crystal & symmetry & theory & work function [eV] \\
\hline
AuCa$_6$Ni$_2$(100) & Immm, No. 71 & ML-r2SCAN meta-GGA & 2.69 \\
BaRuTi$_2$(210) & Fm$\bar{3}$m, No. 225 & ML-r2SCAN meta-GGA & 2.51 \\